Machine-learning estimates, not calculations

When Pm-3m VTc(110) grown on Pmmn Cu3Sn(001) is calculated with estimated r2SCAN+rVV10, the W_sep is 3.25 J m-2.
We ran estimated r2SCAN+rVV10 on Pm-3n Nb3Sn(100) grown on F-43m InAs(100) (remark: this method failed a lab check: work of separation) and found that its W_sep is 2.49 J m-2.
When the C(110) (diamond structure)–Na(110) interface is calculated with estimated r2SCAN+rVV10 (remark: this method failed its lab check), the W_sep is 1.56 J m-2.
We ran estimated r2SCAN+rVV10 on Cd(0001) on C-ended WC(0001) (tungsten carbide structure) (remark: this method has passed no lab check, and failed one on pairs that react) and found that its W_sep is 2.03 J m-2.
We ran estimated r2SCAN+rVV10 on Pm-3m YB6(111) grown on Pm-3m ScAl3(100) and found that its W_sep is 2.09 J m-2.
We ran estimated r2SCAN+rVV10 on P4/mmm TiAl(001) on P6322 BaAl2O4(0001) (remark: this method failed a lab check: work of separation) and found that its W_sep is 2.06 J m-2.
When R-3m Bi(0001) on C2/c YNbO4(010) is calculated with estimated r2SCAN+rVV10 (remark: this method failed a lab check: work of separation), the W_sep is 0.33 J m-2.
When Pm-3m TiIr3(111) grown on P6/mmm CoSn(0001) is calculated with estimated r2SCAN+rVV10, the W_sep is 5.14 J m-2.
When I4/mmm NbPd3(112) on P4/mmm TiAl(001) is calculated with estimated r2SCAN+rVV10, the W_sep is 4.46 J m-2.
We ran estimated r2SCAN+rVV10 on P6_3/mmc Ru2B3(10-12) grown on P4_2/mnm TaO2(110) and found that its W_sep is 2.46 J m-2.
We ran estimated r2SCAN+rVV10 on P63/mmc Ru(10-10) on I4/mcm Zr2Si(101) and found that its W_sep is 5.16 J m-2.
We ran estimated r2SCAN+rVV10 on P63/mmc Ti2GaC(0001) on Fm-3m ThN(111) and found that its W_sep is 3.69 J m-2.
When Pm-3m YbHg(100) on P4/mmm TiAlN2(110) [rock salt (100)] is calculated with estimated r2SCAN+rVV10, the W_sep is 1.23 J m-2.
We ran estimated r2SCAN+rVV10 on C2/c Cu6Sn5(001) grown on Cmcm ZrSi(010) and found that its W_sep is 2.11 J m-2.
When Cmcm ZrSi2(010) grown on Fm-3m Pb(110) is calculated with estimated r2SCAN+rVV10, the W_sep is 1.84 J m-2.
We ran estimated r2SCAN+rVV10 on P4_2/mnm MgF2(110) grown on F-43m CuI(110) and found that its W_sep is 0.18 J m-2.